Estimates, from a fitted model

compound | ML-estimated formation enthalpy [eV/atom]
cobalt sesquisulfide -0.53
Ce0.1La0.9 -0.05
Bi5BrO10 -0.92
Mg5Nb3 (space group I4/mcm) 0.03
NaLaSnBr6 -1.66
K3Mn3CoNi3F24 -2.52
Nd3V3Ta5P12 -1.09
Ga3V2 -0.23
Ir0.67Se0.02S1.98 -0.47
Gd3Al -0.31
CIBr 0.28
DySH -1.71
Si2PbO6 -2.36
Ho3RuS7 -1.74
Fe2.69Al0.12B0.04O4 -1.78
K5Mo21Se23 -0.73